Rough figures, taken from calculations and perturbed at random.

With the approximate HSE06 hybrid DFT functional, the interstitial energy in the germanium interior with respect to the main interface site for interstitial oxygen at the interface of GaAs grown on (001)-oriented germanium (1.55×10¹⁴ cm⁻²) (remark: a nearly equal site gives another shift) works out to 0.1 eV.
For a system consisting of the Al-for-Ga or Al-for-In substitution at the heterointerface of In₀.₂₅Ga₀.₇₅As on (001)-oriented GaAs (0.78×10¹⁴ cm⁻²), the approximate r2SCAN meta-GGA energy to transfer the dopant from the In₀.₂₅Ga₀.₇₅As interior to the interface is about -0.03 eV.
Turning to a (11-23) grain boundary in Ru with C in hole 2 and its roomy atom taken out and O for its tight atom, the approximate r2SCAN meta-GGA ΔE_seg per defect amounts to -1.56 eV.
In approximate r2SCAN meta-GGA, the lowest total energy found for defects 2.52 Å apart minus that of the nearest pair in the 0 charge state associated with a substitutional Ge atom paired with a substitutional Ge atom (Ge_{C}–Ge_{C}) in cubic diamond (carbon) is -2.96 eV.
The (0/-) thermodynamic transition level above the valence band edge that approximate HSE06 hybrid DFT assigns to a Si vacancy paired with an O-for-C substitution (V_{Si}–O_{C}) in 3C-silicon carbide (F4̄3m) is 1.57 eV.
Checked the approximate r2SCAN+rVV10 W_sep for a Tl(0001) coating on orthorhombic perovskite-structured LaScO₃(100) (remark: this method failed a lab check: a work of adhesion's change between two substrates) and got about 0.78 J/m^2.
Q: What is the approximate r2SCAN meta-GGA migration barrier in all three dimensions for Sn migration by the vacancy mechanism in Co (P63/mmc, hcp, on Co's site, paired with a vacancy of Co)? A: about 1.7 eV.
Method: approximate HSE06 with spin–orbit coupling; property: conduction band offset ΔEc (positive if lower in InP); structure: the junction between InP and In₀.₈₁₂₅Al₀.₁₈₇₅As₀.₀₆₂₅P₀.₉₃₇₅ on a (001) InP substrate; value: about 0.13 eV.
Within approximate r2SCAN+rVV10 with HSE06 band edges, the valence band offset ΔEv (positive if lower in C) for tetragonal ZrO₂(001) on a cubic C(100) substrate comes to -3.79 eV.
Within approximate HSE06 hybrid DFT, the energy to transfer the dopant from the Si₀.₇₅Ge₀.₂₅ interior to the interface for Mg in place of Ge or Si at the interface of Si0.75Ge0.25 on Si(001) (1.69×10¹⁴ per cm²) (remark: the alloy is an ordered stand-in) comes to 0.02 eV.
